These calculated values have been blurred a little, so none is exact

[approximate HSE06] bixbyite Y2O3, Hf_Y-N_O pair: (0/-1) CTL below the CBM = 0.44 eV